formula; space group; method; result
monoclinic BeAl2Br8; P2/c; ML-r2SCAN+rVV10 shifted to the HSE06 gap; onset of direct absorption at 10 per μm 6.34 eV
K2InGa3; Cm; ML-r2SCAN; elastic constant (C33) 63 GPa